Surrogate-model predictions for real and hypothetical materials (not simulated directly)

[ML-DFT-r2SCAN] Sc2N4S (Fd-3m, no. 227): shear elastic modulus = 120 GPa
[ML-r2SCAN+rVV10 with HSE06 band edges] RuS2(100) (Pa-3)/ZnS(100) (F-43m) heterointerface: band offset VBM(film) − VBM(substrate) = 0.46 eV
[ML-DFT-r2SCAN] face-centered cubic Pt, dilute Al dopant: enthalpy of solution from the pure element = -2.96 eV
[ML-r2SCAN+rVV10] LaRhSe (F-43m): bulk modulus = 101 GPa
[ML-r2SCAN+rVV10] Sn(110) (I41/amd)/NaF(100) (Fm-3m) interface (remark: this method failed a lab check): W_sep = 0.23 J m⁻²
[ML-DFT-r2SCAN] La3B2N3 (P2/m, no. 10): predicted energy gap = 0.00 eV
[ML-r2SCAN+rVV10] ordered Ge0.25Si0.75S (R3m, no. 160): shear elastic modulus = 26.6 GPa
[ML-DFT-r2SCAN] Al3AsSe6 (P-1, no. 2): electronic dielectric permittivity εel (r2SCAN meta-GGA) = 6.22
[ML-r2SCAN with hybrid band edges] amorphous Pb0.8Zr0.2O2 on SiGe3 (remark: a learned potential made the glass; this method failed a lab check): band offset CBM(insulator) − CBM(semiconductor) = 0.66 eV
[ML-r2SCAN+rVV10 with HSE06 band edges] P63/mmc Zr(10-11) on Pnma CaSnO3(010) (remark: this method failed a lab check): Ec − EF at the interface = 0.10 eV
[ML-DFT-r2SCAN] amorphous Si16.8Al12.9Sc9.4O48.7N12.2 (remark: a learned potential made the glass): predicted electronic gap counting tail states = 3.34 eV
[ML-DFT-r2SCAN] Mn4As3P3N12O (P-1, no. 2) (remark: without LO-TO splitting): maximum zone-center phonon frequency (no LO-TO splitting) = 1191 cm^-1
[ML-DFT-r2SCAN] (310)-oriented Lu3TlC surface (Pm-3m, no. 221): electron work function = 3.14 eV
[an ML model of the study of a defect (r2SCAN, against HSE06's band edges)] LiGe2N3 (Cmc21, no. 36), C_N defect (remark: further charges may be stable): mid-gap defect formation energy in the most favourable chemical-potential limit = 2.22 eV
[ML-r2SCAN with HSE06 band edges] Sr3WN4 (Pmn21, no. 31), Au_i defect, at the allowed chemical potentials that minimize its formation energy (remark: further charges may be stable): defect formation energy with EF halfway between the VBM and CBM = 2.84 eV
[ML-DFT-r2SCAN] Ti2Rh5Ir (Pbam, no. 55): plasma frequency = 5.24 eV